Approximate values: calculated results with some random noise added.

The approximate HSE value of the barrier to long-range migration in three dimensions for diffusion of interstitial B in fluorite-type calcium fluoride (charge state +3) (remark: 1 of the search's elastic bands or relaxations gave no result, which could hide a lower path) is about 0.61 eV.
For the VS2/HfS2 monolayer contact (remark: this method failed a lab check: a barrier's change between two contacts, against spectra), the n-SBH at the approximate r2SCAN+rVV10 with HSE06 band edges level of theory is 0.79 eV.
With approximate r2SCAN with HSE06 band edges, the p-SBH for HfGa3/Si(110) (remark: this method failed its lab check) is about 1.04 eV.
Our approximate HSE estimate of the impurity energy difference (In0.25Ga0.75As bulk minus GaAs bulk) for Cu as an interstitial at the interface of In0.25Ga0.75As on GaAs(001) (1.56×10¹⁴ per cm²) is about -0.11 eV.
Applied to Be in place of Ge or Si at the interface of Ge on Si(111) (1.95×10¹⁴ per cm²), approximate HSE gives the E_seg (from bulk Ge) as about 0.1 eV.
For Ge/Al0.875Ga0.125As on GaAs(110) (remark: this method failed a lab check: barrier for electrons), the ΔE_c (Al0.875Ga0.125As relative to Ge) at the approximate HSE06 + SOC level of theory is about 0.16 eV.
In the case of F in an interfacial interstitial site of the GaP/Si(001) heterostructure (sheet concentration of 1.69×10¹⁴ atoms/cm²), the E_seg (from bulk Si) from approximate r²SCAN is about -0.39 eV.
The approximate HSE prediction for the binding energy for E_F = E_v + E_g/2 (isolated defects minus complex) of S on C's site next to interstitial N in 4H-SiC (P63mc) (remark: N_i can rearrange into a lower defect) is 0.62 eV.
Entry for In migration by the interstitial mechanism in ZnTe (F-43m, zinc-blende, charge +1) (remark: The lowest form's or the saddle's largest moves, in the smaller cell and then in HSE06, add up to over 0.8 Å, so HSE06's value is less sure): approximate r²SCAN barrier to long-range migration in three dimensions = about 0.82 eV.
With approximate HSE, the binding energy for E_F = E_v + E_g/2 (isolated defects minus complex) for P on Si's site next to a vacancy of Si in HfSiO4 (I41/amd) (remark: P_Si–v_Si(-3) may not be converged; P_Si–v_Si can rearrange into a lower defect; v_Si(-4) may not be converged; v_Si can rearrange into a lower defect) is about 0.6 eV.
Approximate HSE | the Si0.5Ge0.5/Ge(001) heterojunction with an interfacial Ge or Si atom replaced by S (sheet concentration of 1.55×10¹⁴ atoms/cm²) (remark: the alloy is an ordered stand-in) | interface segregation energy with respect to a bulk-like site in Si0.5Ge0.5 | 0.09 eV
Approximate r²SCAN predicts the interface segregation energy with respect to a bulk-like site in Si0.75Ge0.25 for tin substituted for germanium or silicon at the interface of Si0.75Ge0.25 grown on Si(110) (sheet concentration of 0.6×10¹⁴ atoms/cm²) (remark: the alloy is an ordered stand-in) to be -0.02 eV.
Next is P substituting for Se neighboring a H interstitial in 2H-tungsten diselenide, where approximate HSE puts the binding energy for neutral defects (isolated defects minus complex) at 1.97 eV.
